Estimates, from a fitted model

ML-estimated fundamental band gap [eV]:
NiO0.88F0.12, 3.78
Rb3Sm(AsS4)2, 2.25
GaH4SeI3O10, 3.48
Al0.1Cd0.9As0.1Te0.9, 1.33
Pr3SbCl2O14, 4.60
CaP10Ge7, 1.17
Eu2Cu2RhF12, 2.72
Rb0.1Na1.9PdC2, 2.24
CsHoSiSe4, 2.67
Ag2SrSiSe4, 1.60
tetragonal TlMg2AlSe4 (#121), 2.45
AgLuSe1.95S0.05, 1.82
NaSmAs2S6, 2.04
EuLu2S3.75O0.25, 1.97
Cu0.03Ni0.97O, 3.54
CaEu2Ti3O10, 2.71
Bi2TeSI2, 0.81
Rb2PbBr5.7I0.3, 2.21
Pb0.9Sn0.06Se0.94Te0.1, 0.19
ZrFe0.1632Co0.0068Se2, 0.44
CuAgO (I4/mmm), 1.81
Na0.92Li0.08I, 5.63
Bi0.46Sb1.54Se2.9S0.1, 0.99
tetragonal GeO (#129), 1.66